Estimates, from a fitted model

# ML-estimated lattice constant c [Å]; ML-estimated bulk modulus [GPa]; ML-estimated highest zone-center phonon frequency [THz]; ML-estimated atomic volume [Å³]; ML-estimated thermal conductivity [W/(m K)]
Gd1 I1 O4 Sb2 [P4/mmm], 9.4 70 16.7 17.9 1.47
KCe0.85La0.15S2 [R-3m], 22.1 41.8 8.24 29 1.70
SmFe0.85Mn0.15Si3 [I4mm], 9.3 121 13.0 16.2 7.1
Cs4Mn2Pd0.94Sn0.06F12 [I41/amd], 11.3 24.3 18.5 18.9 0.98
TiPr14Mg5HO28 [P-3m1], 9.8 134 24.3 13.5 2.01
Al1 Co5 Ni4 [P4_2/m], 5.9 185 9.44 11.2 84
PbH8C2O8 [P3221], 8.6 21.7 106 10.0 0.98
B2 Ba2 O7 Si1 [P-42_1m], 5.9 106 37.5 12.7 3.14
Dy0.75Er2.25Mg0.5SiS7 [P6_3], 6.5 75 15.8 21 0.98
Bi3 Ga5 [I4/mcm], 9.3 48.4 5.19 24 8.1
Zr6Sb2Pd [P-62m], 3.60 115 6.82 22 11.6
Cs1 Mg1 P1 [P4/nmm], 8.0 25.0 9.59 29 2.63
H12 N4 O4 Pd1 W1 [I4_1/amd], 9.0 22.1 88.7 9.5 2.11
Fe29 P10 Pr3 Si4 [P4/nmm], 5.2 151 14.9 12.8 4.60
Cs1 Se1 [I4/mcm], 8.3 13.7 6.36 44 0.69
Al1 In1 O3 [P6_3/mmc], 12.1 208 22.1 10.8 16.0
EuIr5 [P6/mmm], 4.00 216 6.64 17.3 24.0
Co6 Fe6 Ti1 [P6/mmm], 4.91 182 9.51 11.8 53
B3 Co4 Nb2 [P-62m], 3.69 284 19.1 10.2 15.4
CuBiSe [P4/nmm], 12.2 37.0 6.01 24 1.17
C12 Ca3 Cs2 O18 [P6/mmm], 9.1 45.8 53.0 13.2 2.86
Ce1 P2 Ru2 [I4/mmm], 10.3 115 12.5 16.4 10.2
Ce4 Ge2 O7 S3 [I4_1/amd], 9.4 106 19.2 16.8 2.60
SrMgCu [P63mc], 7.3 31.5 7.08 27 40.7
Sn0.3Sb0.7Bi2Te4 [R-3m], 46.2 36.5 4.41 33 0.74
CsLi3SnO4 [I41/a], 8.6 55 21.1 13.9 1.86
CsBiCl4 [I-4c2], 14.9 13.6 8.20 33 0.356
KNbH6 [R-3], 10.1 20.8 58.5 11.6 5.4
Cu2 Rh5 Yb2 [R-3m], 10.7 159 7.77 15.6 21.6
Yb2Ga10Re3 [P4/mbm], 4.57 117 8.45 17.2 9.3
Ge1 P1 Ta1 [P4/nmm], 7.8 182 11.6 15.7 15.0
Sb2Te2PbS2 [R-3m], 37.8 41.4 7.04 28 0.65